Values estimated by a neural network for known or invented materials (not calculations).

## CdSSe (Se content 87.5%)/aluminum arsenide on GaSb(110)
ML-HSE06 + SOC results
remark: this method failed a lab check
VBO (CdS0.125Se0.875 relative to AlAs): -0.76 eV

## ZnCdSe (Zn content 31.25%)/aluminum phosphide on InP(001)
ML-HSE06 + SOC results
remark: this method failed a lab check
VBO (Zn0.3125Cd0.6875Se relative to AlP): -0.22 eV

## InGaP (In content 50%)/ZnCdS (Zn content 62.5%) on In0.125Ga0.875As(001)
ML-HSE06 + SOC results
remark: this method failed a lab check
VBO (In0.5Ga0.5P relative to Zn0.625Cd0.375S): 0.89 eV

## InAsP (P content 31.25%)/AlAsSb (Sb content 75%) on GaSb(001)
ML-HSE06 + SOC results
remark: this method failed a lab check
VBO (InAs0.6875P0.3125 relative to AlAs0.25Sb0.75): -0.17 eV

## In0.375Al0.5Ga0.125N/In0.0625Ga0.9375N on GaN(0001)
ML-HSE06 + SOC results
remark: this method failed a lab check
VBO (In0.375Al0.5Ga0.125N relative to In0.0625Ga0.9375N): 0.09 eV

## ZnCdSe (Zn content 50%)/InAlAs (In content 37.5%) on InAs(001)
ML-HSE06 + SOC results
remark: this method failed a lab check
VBO (Zn0.5Cd0.5Se relative to In0.375Al0.625As): -0.58 eV

## InGaSb (In content 6.25%)/GaAsSb (Sb content 25%) on InAs(110)
ML-HSE06 + SOC results
remark: this method failed a lab check
VBO (In0.0625Ga0.9375Sb relative to GaAs0.75Sb0.25): 0.24 eV

## GaAs0.1875Sb0.8125/In0.125Al0.875Sb on GaSb(001)
ML-HSE06 + SOC results
remark: this method failed a lab check
VBO (GaAs0.1875Sb0.8125 relative to In0.125Al0.875Sb): 0.30 eV

## SiGe (Ge content 21.875%)/silicon on AlAs0.125P0.875(001)
ML-HSE06 + SOC results
remark: this method failed a lab check
VBO (Si0.78125Ge0.21875 relative to Si): 0.16 eV

## InAlAs (In content 31.25%)/InAlP (In content 31.25%) on InP(001)
ML-HSE06 + SOC results
remark: this method failed a lab check
VBO (In0.3125Al0.6875As relative to In0.3125Al0.6875P): 0.24 eV

## In0.25Ga0.75As0.5625Sb0.4375/In0.75Al0.25As0.875Sb0.125 on InAs(001)
ML-HSE06 + SOC results
remark: this method failed a lab check
VBO (In0.25Ga0.75As0.5625Sb0.4375 relative to In0.75Al0.25As0.875Sb0.125): 0.37 eV

## InGaAs (In content 93.75%)/Al0.25Ga0.75P0.0625Sb0.9375 on In0.875Al0.125As(001)
ML-HSE06 + SOC results
remark: this method failed a lab check
VBO (In0.9375Ga0.0625As relative to Al0.25Ga0.75P0.0625Sb0.9375): -0.48 eV

## Zn0.6875Hg0.3125S0.3125Se0.6875/gallium arsenide on Ge(110)
ML-HSE06 + SOC results
remark: this method failed a lab check
VBO (Zn0.6875Hg0.3125S0.3125Se0.6875 relative to GaAs): -0.66 eV

## SiGe (Ge content 50%)/germanium on GaAs(110)
ML-HSE06 + SOC results
remark: this method failed a lab check
VBO (Si0.5Ge0.5 relative to Ge): -0.33 eV

## AlGaSb (Al content 93.75%)/InAlSb (In content 12.5%) on In0.4375Al0.5625Sb(001)
ML-HSE06 + SOC results
remark: this method failed a lab check
VBO (Al0.9375Ga0.0625Sb relative to In0.125Al0.875Sb): 0.00 eV

## GaAsSb (Sb content 75%)/In0.25Al0.0625Ga0.6875As0.75Sb0.25 on GaAs(110)
ML-HSE06 + SOC results
remark: this method failed a lab check
VBO (GaAs0.25Sb0.75 relative to In0.25Al0.0625Ga0.6875As0.75Sb0.25): 0.45 eV